Estimates for ideal, clean interfaces

Calculations on Fe2B(101) deposited on Ni3Se2(01-12) with ML-r2SCAN+rVV10 yield a work of separation of 1.93 J/m².
With ML-r2SCAN+rVV10, we obtain for ZrSi(010) deposited on NbSb2(20-1) a work of separation of 1.67 J/m².
With ML-r2SCAN+rVV10, we obtain for AlB2(10-12) deposited on NdS(100) a work of separation of 1.67 J/m².
Calculations on Os(10-11) deposited on RbSmSe2(10-11) with ML-r2SCAN+rVV10 (remark: this method failed a lab check: work of separation) yield a work of separation of 1.41 J/m².